Surrogate-model predictions

According to estimated HSE, the (Sn_Si–V_Si) defect complex in β-Si3N4 in #176 has a pairing energy for Sn_Si[0] + V_Si[0] → (Sn_Si-V_Si)[0] (positive if bound) of 0.92 eV.
At the surrogate HSE level, the (Nb_Ti–S_O) defect complex in anatase TiO2 shows a pairing energy for Fermi energy at the conduction band edge (positive if bound) of -0.12 eV.
According to ML-predicted HSE, interstitial K next to interstitial Na in HfZrO4 in Pc (an ordered alloy) has a pairing energy for K_i[+1] + Na_i[-1] → (K_i-Na_i)[0] (positive if bound) of 0.52 eV.
At the ML-predicted HSE level, As on B's site next to interstitial Cl in cubic BAs in F-43m shows a pairing energy for As_B[+1] + Cl_i[-1] → (As_B-Cl_i)[0] (positive if bound) of 0.92 eV.
According to ML-estimated HSE, the (Cu_Ge–Li_i) defect complex in α-quartz GeO2 has a pairing energy for Cu_Ge[-2] + Li_i[+1] → (Cu_Ge-Li_i)[-1] (positive if bound) of 2.48 eV.
At the ML-HSE level, the (Cd_Zr–N_O) defect complex in monoclinic ZrO2 in #14 shows a pairing energy for Cd_Zr[-2] + N_O[+1] → (Cd_Zr-N_O)[-1] (positive if bound) of 1.03 eV.
At the surrogate HSE level, the (F_Te–O_Te) defect complex in zinc-blende CdTe shows a pairing energy for F_Te[-1] + O_Te[0] → (F_Te-O_Te)[-1] (positive if bound) of 0.37 eV.
According to estimated HSE, the (N_O–S_O) defect complex in cubic MgO in #225 has a pairing energy for N_O[0] + S_O[0] → (N_O-S_O)[0] (positive if bound) of 0.31 eV.
At the ML-estimated HSE level, the (Be_i–Mn_i) defect complex in orthorhombic HfO2 in #29 shows a pairing energy for Be_i[+2] + Mn_i[+1] → (Be_i-Mn_i)[+3] (positive if bound) of -0.04 eV.
According to estimated HSE, the (As_Ca–F_i) defect complex in cubic CaF2 has a pairing energy for neutral defects (positive if bound) of 4.89 eV.
According to ML-estimated HSE, the (C_Sb–F_i) defect complex in cubic GaSb has a pairing energy for C_Sb[-1] + F_i[-1] → (C_Sb-F_i)[-2] (positive if bound) of -0.1 eV.
At the ML-predicted HSE level, S on O's site next to interstitial K in hexagonal La2O3 in P-3m1 shows a pairing energy for S_O[0] + K_i[-1] → (S_O-K_i)[-1] (positive if bound) of 0.39 eV.
According to ML-estimated HSE, the (Ga_Zn–Cu_i) defect complex in zincite (ZnO) has a pairing energy for Ga_Zn[+1] + Cu_i[+2] → (Ga_Zn-Cu_i)[+3] (positive if bound) of -1.12 eV.
According to ML-HSE, Bi on C's site next to P on C's site in 4H-SiC in P63mc has a pairing energy for Bi_C[-1] + P_C[+1] → (Bi_C-P_C)[0] (positive if bound) of 0.24 eV.
At the surrogate HSE level, the (Mg_Si–V_Si) defect complex in quartz (SiO2) in #154 shows a pairing energy for neutral defects (positive if bound) of 3.58 eV.
According to ML-estimated HSE, the (Ge_Ga–Zn_Ga) defect complex in monoclinic Ga2O3 has a pairing energy for neutral defects (positive if bound) of 3.72 eV.
According to ML-HSE, the (In_Zn–V_Zn) defect complex in zinc-blende ZnSe in #216 has a pairing energy for In_Zn[+1] + V_Zn[0] → (In_Zn-V_Zn)[+1] (positive if bound) of 0.31 eV.
According to estimated HSE, the (P_Si–W_Si) defect complex in c-Si has a pairing energy for P_Si[+1] + W_Si[0] + e⁻ → (P_Si-W_Si)[0] (positive if bound) of 0.7 eV.
At the estimated HSE level, Be on C's site next to Sc on C's site in C in Fd-3m shows a pairing energy for Fermi energy at the valence band edge (positive if bound) of 5.64 eV.
According to ML-predicted HSE, the (Br_O–C_i) defect complex in theta-Al2O3 has a pairing energy for Br_O[+1] + C_i[-2] → (Br_O-C_i)[-1] (positive if bound) of 1.96 eV.
At the estimated HSE level, the (Cu_i–F_i) defect complex in α-SnO shows a pairing energy for Cu_i[+1] + F_i[-1] → (Cu_i-F_i)[0] (positive if bound) of 0.53 eV.
According to surrogate HSE, the (Ag_Si–B_Si) defect complex in hafnon (HfSiO4) has a pairing energy for Ag_Si[-2] + B_Si[-1] → (Ag_Si-B_Si)[-3] (positive if bound) of 0.01 eV.
According to estimated HSE, the (La_Sn–Zn_Sn) defect complex in rutile SnO2 in #136 has a pairing energy for La_Sn[-1] + Zn_Sn[0] → (La_Sn-Zn_Sn)[-1] (positive if bound) of 1.03 eV.
According to ML-estimated HSE, the (Se_S–Be_i) defect complex in tungstenite (WS2) in #194 has a pairing energy for neutral defects (positive if bound) of 0.03 eV.